# Neural-network predictions for possibly hypothetical materials (not first-principles results)

ML-DFT-r2SCAN gives Pt3Ga in contact with InAlAs2(001) an interfacial energy σ of 0.22 J m-2.
ML-DFT-r2SCAN predicts that the (211) surface of AgHCl2 (space group Pa-3) has an ionization potential of 6.93 eV.
ML-r2SCAN on a learned potential's paths gives Cr migration by the vacancy mechanism in Mo5CrGa2 (space group P-4m2) (path: the easiest) a diffusion barrier of 1.72 eV.
ML-DFT-r2SCAN gives Cu with Cr in solid solution (450 K) a segregation free energy at grain boundaries (ΔF_seg) of -0.31 eV.
ML-DFT-r2SCAN predicts that Y3V2N6 (space group I4/mmm) has a ΔH_f of -1.58 eV/atom.
ML-DFT-r2SCAN predicts that LaRuIn2 (space group Cmcm) has a plasma frequency ω_p of 3.55 eV.
ML-r2SCAN+rVV10 gives amorphous Si56Ba27P17 oxide (remark: a learned potential made the glass) a Young's modulus of 48.8 GPa.
ML-DFT-r2SCAN predicts that a dilute solid solution of manganese in fcc Ti has an enthalpy of solution from the pure element of -0.05 eV.
ML-DFT-r2SCAN predicts that a neutral Mg-site vacancy (VMg) in MgCu2Ge2 (space group I4/mmm) (Mg-rich) has an energy of formation of 1.39 eV.
an ML model of the study of adsorption in HSE06 (starting from r2SCAN's structures) predicts that the (102) surface of IrNiGa2 (space group P4/mmm) has an adsorption energy E_ads of H at the HSE06 level of -0.51 eV.
ML-DFT-r2SCAN gives the Ti5Re4Zn (0001) surface (space group R-3m) a work function of 4.11 eV.
ML-PBEsol+U predicts that Sr2AcWO6 (space group P21/c) has a static dielectric constant of 26.7.